rhombohedral SrTbAg<sub>4</sub>In<sub>2</sub> (space group R-3m) by ML-r2SCAN meta-GGA => bare plasma frequency ω<sub>pl</sub> 4.60 eV
tetragonal Ce<sub>3</sub>Th<sub>3</sub>B<sub>4</sub>N<sub>6</sub> (space group P4mm), (110) facet by ML-r2SCAN meta-GGA => WF 2.26 eV
aluminum nitride (10-10)–Pt<sub>3</sub>In interface by ML-r2SCAN meta-GGA => specific interface energy γ<sub>i</sub> 1.95 J m-2
a-Si<sub>0.73</sub>Ti<sub>0.17</sub>Al<sub>0.08</sub>Li<sub>0.02</sub>O<sub>1.38</sub>N<sub>0.367</sub> by ML-r²SCAN with HSE06's shift (remark: a learned potential made the glass; this method failed a lab check) => estimated Tauc bandgap E<sub>g</sub> 3.92 eV
AlLa/zirconia by ML-r2SCAN meta-GGA (remark: a learned potential made the glass; this method failed a lab check) => effective work function of the metal on the dielectric 3.57 eV
tetragonal lanthanum copper oxysulfide (001)/perovskite calcium stannate (010) heterointerface by ML-r²SCAN+rVV10 with HSE06 band edges => valence-band offset (LaCuOS minus CaSnO<sub>3</sub>) 2.26 eV
YPtGe (space group I41md) by ML-HSE06 hybrid DFT => estimated VBM–CBM gap 0.00 eV
amorphous Mo73Zr19Bi8 by ML-r2SCAN meta-GGA (remark: a learned potential made the glass) => energy of formation ΔE<sub>f</sub> 0.26 eV per atom
a-Si<sub>5</sub>As<sub>56</sub>Sb<sub>29</sub>Se<sub>10</sub> by ML-r²SCAN with HSE06's shift (remark: a learned potential made the glass; this method failed a lab check) => estimated Tauc bandgap E<sub>g</sub> 0.49 eV
trigonal NaCdCoF<sub>6</sub> (space group P-31c) by ML-r²SCAN+U and HSE06 => electronic dielectric constant 2.26
tetragonal AcScO<sub>2</sub>S (space group P4mm) by ML-r2SCAN meta-GGA => electronic dielectric constant 4.64
amorphous 66.7SiO<sub>2</sub>·14.9Al<sub>2</sub>O<sub>3</sub>·18.4ZnO by ML-r²SCAN+rVV10 (remark: a learned potential made the glass) => E-modulus 76 GPa
H-doped Rh at 850 K by ML-r2SCAN meta-GGA => free energy of solute segregation to grain boundaries -0.36 eV
monoclinic Cu<sub>2</sub>HGeTe<sub>3</sub>O<sub>12</sub>F (space group Cm) by ML-HSEsol => estimated VBM–CBM gap 3.66 eV
BaSb3 (space group P-421m), (001) surface, from the bulk band edges by ML-r²SCAN+rVV10 => ionisation energy 4.38 eV
a-Pb<sub>44</sub>Sb<sub>11</sub>Se<sub>17</sub>S<sub>28</sub> by an ML model of a learned potential => density (d) 5.30 g/cm³
Ba2Nb2O7 (space group Cmc21), N on O's site, in the growth that favours it most by ML-r²SCAN with HSE06 band edges (remark: further charges may be stable) => defect formation enthalpy with the Fermi energy at midgap 2.27 eV
I4/mmm Sr2ZnN2(001) on Fm-3m SrO(100), fit 2 by ML-r²SCAN+rVV10 with HSE06 band edges => valence-band offset (Sr<sub>2</sub>ZnN<sub>2</sub> minus SrO) 2.17 eV
cubic B<sub>2</sub>O<sub>3</sub> (space group I2<sub>1</sub>3) by ML-r²SCAN+rVV10 => heat of formation -2.48 eV per atom
amorphous 46.2SiO<sub>2</sub>·18.3Sc<sub>2</sub>O<sub>3</sub>·35.5SrO by ML-r2SCAN meta-GGA (remark: a learned potential made the glass) => per-atom formation energy -3.32 eV per atom
antimony(0001)/barium oxide (001) interface by ML-r²SCAN+rVV10 with HSE06 band edges => n-type SBH 2.17 eV
tetragonal LiGa<sub>7</sub>In<sub>8</sub>Te<sub>16</sub> (space group I-4) by ML-HSEsol => heat of formation -0.38 eV per atom
CaCo4AsP2 (space group P4/mmm) by ML-r2SCAN meta-GGA => estimated VBM–CBM gap 0.00 eV
orthorhombic SO<sub>2</sub>F<sub>2</sub> (space group Fmm2) by ML-r²SCAN and r²SCAN+rVV10 => electronic dielectric constant 2.01
germanium/Al<sub>0.5</sub>Ga<sub>0.5</sub>As<sub>0.9375</sub>P<sub>0.0625</sub>, pseudomorphic on Ge(001) by ML-HSE06 with spin–orbit coupling (remark: this method failed a lab check) => conduction-band offset (Al<sub>0.5</sub>Ga<sub>0.5</sub>As<sub>0.9375</sub>P<sub>0.0625</sub> minus Ge) 0.23 eV
Pd(111) on SnO2(110) (rutile structure) by ML-r²SCAN+rVV10 with HSE06 band edges => n-type SBH 0.22 eV
monoclinic ZnW<sub>2</sub>S<sub>6</sub> (space group Cc) by ML-r²SCAN+U => m<sub>e</sub>* 1.37 m_e
rhombohedral SbSiSe<sub>3</sub> (space group R-3), Sb_Si–Si_Sb double antisite, charge: 0 by ML-r²SCAN+rVV10 => antisite pair formation energy (nearby sites) 1.80 eV
Se-doped Cu at 400 K by ML-r2SCAN meta-GGA => free energy of solute segregation to grain boundaries -0.86 eV
triclinic ZnSn<sub>2</sub>SiO<sub>5</sub> (space group P-1) by ML-r²SCAN+rVV10 => m<sub>e</sub>* 0.71 m_e
rhombohedral Zn<sub>3</sub>Sn<sub>3</sub>As<sub>4</sub>P<sub>2</sub> (space group R3m), temperature: 300 by ML-r2SCAN meta-GGA => direction-averaged phonon thermal conductivity of the isotopically pure crystal at 300 K from the Boltzmann transport equation with r2SCAN 15.9 W m-1 K-1
Se in Ag at 550 K by ML-r2SCAN meta-GGA => free energy of solute segregation to grain boundaries -0.33 eV